ML-r²SCAN gives tetragonal BaMg2AuIn in P4/mmm, #123 a reflectivity (450 nm) of 58.7 %.
ML-r²SCAN gives rhombohedral Sn6O in R-3, #148 a reflectivity (450 nm) of 56.3 %.
ML-r²SCAN predicts that orthorhombic LuRhAl in Pnma, #62 has a reflectivity (450 nm) of 53.2 %.
ML-r²SCAN predicts that hexagonal Ca2Mg12Sn2S3O3 in P-62m, #189 has a reflectivity (450 nm) of 43.3 %.